Machine-learning estimates, not calculations

At the ML-hybrid DFT (HSE06) level, a lithium–carbon defect pair (Liᵢ–Cᵢ) in diamond cubic silicon (space group Fd3̄m, no. 227) shows a binding energy (positive if they attract) (between neutral defects) of 1.34 eV. According to ML-predicted DFT (r2SCAN), Mg migration by the interstitial mechanism in SiC (space group F-43m) (3C, charge 0) has a migration barrier of 1.98 eV. At the ML-hybrid DFT (HSE06) level, a strontium–boron defect pair (Sr_Hf–B_Hf) in polar orthorhombic hafnia (space group Pca2₁, no. 29) shows a binding energy (positive if they attract) (B_Hf(0) + Sr_Hf(0) → B_Hf–Sr_Hf(0)) of 1.86 eV.